TiFe2B2 [I4/mmm, no. 139] / ML-DFT (r2SCAN) / bare plasma frequency ω_pl 4.4 eV
CaRhZnSn2 [P4/nmm, no. 129] / ML-DFT (r2SCAN) / bare plasma frequency ω_pl 4.9 eV
NaZr6AlBi [P4/nmm, no. 129] / ML-DFT (r2SCAN) / bare plasma frequency ω_pl 2.7 eV
Be8CuAg2Hg4Se16S8 [F-43m, no. 216] / ML-DFT (r2SCAN) / bare plasma frequency ω_pl 1.2 eV
BaAu4Hf [F-43m, no. 216] / ML-DFT (r2SCAN) / bare plasma frequency ω_pl 2.8 eV
CaSnGe [Cmcm] / ML-DFT (r2SCAN) / bare plasma frequency ω_pl 5.1 eV
Sc3AsTe2 [C2/c, no. 15] / ML-DFT (r2SCAN) / bare plasma frequency ω_pl 3.3 eV
LaRhC [P4_2/mmc, no. 131] / ML-DFT (r2SCAN) / bare plasma frequency ω_pl 4.0 eV
Ta2TeS2 [P2_1/m, no. 11] / ML-DFT (r2SCAN) / bare plasma frequency ω_pl 1.9 eV
HfTi2InN [P4/mmm, no. 123] / ML-DFT (r2SCAN) / bare plasma frequency ω_pl 1.6 eV
TiV2Sb [Ama2, no. 40] / ML-DFT (r2SCAN) / bare plasma frequency ω_pl 2.0 eV
ordered SrGa1.5Al2.5 [P-4m2, no. 115] / ML-DFT (r2SCAN) / bare plasma frequency ω_pl 4.1 eV
K2La3Co3Ni2Te5 [I4/m, no. 87] / ML-r²SCAN+rVV10 / bare plasma frequency ω_pl 1.3 eV
Y3Ag4Al4 [Immm, no. 71] / ML-DFT (r2SCAN) / intraband plasma energy at the r2SCAN level 4.0 eV
ZnTi5Ru4 [P4/mmm] / ML-DFT (r2SCAN) / bare plasma frequency ω_pl 2.6 eV
ZrNbB2 [Amm2, no. 38] / ML-DFT (r2SCAN) / bare plasma frequency ω_pl 4.7 eV